Machine-learning estimates, not calculations

According to ML-predicted HSE06, Ag on B's site next to Si on B's site in cubic BN (remark: shallow levels aren't counted) has a E(0/-1) − E_VBM of 2 eV.

According to ML-HSE06, the first-neighbour pair formed by Ga occupying one Si site and the P-on-Si substitution in β-Si3N4 has a neutral-state association energy of 4.95 eV.

At the estimated HSE06 level, a complex of B in place of one Si atom and substitutional Se on the O sublattice in hafnon (HfSiO4) shows a complex binding energy, B_Si(+1) + Se_O(+2) → B_Si–Se_O(+3) of 4.11 eV.

According to ML-estimated HSE06, the Re_Zr-Si_Zr complex in monoclinic ZrO2 (P21/c) (remark: shallow levels aren't counted) has a E(+4/+3) − E_VBM of 0.05 eV.

According to surrogate r2SCAN, Ti-site Ta with an adjacent Ti vacancy in charge state -3 in TiO2 (P42/mnm) (rutile) has a diffusion barrier of 2.42 eV.

According to surrogate HSE06, a vacant Ge site directly beside Sn occupying one Ge site in rutile GeO2 (P42/mnm) has a binding energy with pair and constituents neutral of 0.43 eV.

According to ML-predicted r2SCAN, P hopping via vacancies in ZnSe (F-43m) (zinc-blende, on Se's site, paired with a vacancy of Se, charge +3) has a diffusion barrier of 1.47 eV.

According to ML-HSE06, Ni on the Ga sublattice and interstitial Ga side by side in alpha-GaN has a fixed-charge binding energy (q = +2) of 2.74 eV.

According to surrogate r2SCAN, the Cu_C–V_C complex carrying total charge +1 in SiC (3C) has a diffusion barrier of 4.89 eV.

At the ML-estimated HSE06 level, As on Zn's site next to P on Zn's site in wurtzite ZnO (P63mc) (remark: shallow levels aren't counted) shows a thermodynamic charge transition level (+4/+2) from the valence band of 1.27 eV.

According to ML-estimated HSE06, an extra Cr atom between lattice sites adjacent to an interstitial Be atom in beta-Ga2O3 (C2/m) (remark: shallow levels aren't counted) has a transition level above valence band (+4/+3) of 2.3 eV.

According to surrogate HSE06, a complex of the Zn_W substitutional defect and the Hf-on-W substitution at nearest-neighbour separation in bulk 2H-WS2 has a binding energy of the -3 complex of -0.38 eV.

According to ML-estimated r2SCAN, Pt migration by the vacancy mechanism in Si (Fd-3m) (diamond-cubic, on Si's site, paired with a vacancy of Si, charge +2) has a migration barrier of 1.65 eV.

According to estimated r2SCAN, P_int(0) in Si2N2O (Cmc21) (orthorhombic) has a migration energy of 1.03 eV.

According to estimated HSE06, interstitial H adjacent to one Ba atom in place of a host Ga atom in zinc-blende GaP has a binding energy (positive if they attract) (between neutral defects) of 2.32 eV.

At the surrogate HSE06 level, the Mg_Si-O_i pair in α-quartz SiO2 (P3221) (remark: shallow levels aren't counted) shows a transition level below conduction band (-1/-2) of 3.38 eV.

According to estimated HSE06, boron substituting for carbon next to an extra, interstitial hydrogen atom in cubic diamond (C) has a binding energy for all-neutral constituents of 3.61 eV.

At the surrogate HSE06 level, a nearest-neighbor pair of Y in place of one Al atom and Mg in place of one Al atom in rhombohedral LaAlO3 (R-3c) shows a pair binding energy (Mg_Al(+1) + Y_Al(+1) → Mg_Al–Y_Al(+2)) of 0.29 eV.

At the ML-predicted HSE06 level, a complex of Sn on the Ge site and a Cu interstitial in diamond-cubic Ge shows a E_B (neutral) of 0 eV.

According to ML-HSE06, one Ta atom in place of a host In atom as a nearest neighbour of an interstitial Li atom in crystalline InGaZnO4, with Ga and Zn ordered in rows has a binding energy (positive if they attract) (Ta_In(+2) + Li_i(+1) → Ta_In–Li_i(+3)) of -0.57 eV.

At the ML-HSE06 level, a F atom occupying a P site beside C on the P site in zinc-blende InP shows a binding energy for C_P(-1) + F_P(+1) → C_P–F_P(0) of 0.43 eV.

According to ML-predicted HSE06, Na at an interstitial site next to a vacant Al site in alpha-Al2O3 (R-3c) (remark: shallow levels aren't counted) has a (-1/-2) level measured from the valence band maximum of 1.63 eV.

At the estimated HSE06 level, a vacancy of O next to interstitial Li in baddeleyite-type HfO2 shows a binding energy (attraction positive) for v_O(-1) + Li_i(+1) → v_O–Li_i(0) of 1.24 eV.

At the ML-r2SCAN level, Re on Ca moving with a neighbouring V_Ca carrying total charge -2 in fluorite CaF2 shows a migration enthalpy of 2.45 eV.

At the ML-predicted HSE06 level, a complex of Fe substituting for Y and the C_O substitutional defect at nearest-neighbour separation in bixbyite Y2O3 shows a binding energy (positive if they attract) (C_O(0) + Fe_Y(-1) → C_O–Fe_Y(-1)) of 1.64 eV.

According to surrogate HSE06, the Re_La-Te_O pair in hexagonal La2O3 (P-3m1) (remark: shallow levels aren't counted) has a +3/+2 ionization level above the VBM of 1.82 eV.

At the estimated HSE06 level, the F interstitial as a nearest neighbour of an interstitial Cu atom in zinc-blende ZnS (remark: shallow levels aren't counted) shows a +1/0 thermodynamic level (from VBM) of 0.69 eV.

At the estimated HSE06 level, a boron atom occupying a zirconium site next to silicon replacing a hafnium atom in Hf0.5Zr0.5O2 in hafnia's polar orthorhombic form, with Hf and Zr in alternate (001) planes shows a binding energy with the Fermi level at the conduction band's bottom of -0.01 eV.

At the ML-r2SCAN level, interstitially diffusing Lu carrying total charge +1 in ZnTe (zinc-blende) shows a migration enthalpy of 1.31 eV.

According to estimated HSE06, a nearest-neighbor pair of a potassium atom at an interstitial site and a tungsten atom occupying an aluminum site in wurtzite AlN has an energy lowering upon pairing, W_Al(-2) + K_i(+1) → W_Al–K_i(-1) of 1.98 eV.

According to ML-HSE06, Ca on Cd's site next to In on Cd's site in zinc-blende CdTe (F-43m) has a binding energy with pair and constituents neutral of 0.04 eV.

According to ML-HSE06, substitutional Ca on the In site in the first coordination shell of the Si_In substitutional defect in cubic In2O3 (remark: shallow levels aren't counted) has a transition level above valence band (+2/+1) of 0.36 eV.